Within ML-r²SCAN, trigonal Ca12Zn8Ag5Au15 (#164) is found to have a plasma frequency of 3.7 eV.
Ni2Ru (C2/m) was studied in ML-r2SCAN, from the Fermi surface, where its mean plasma frequency equals 4.4 eV.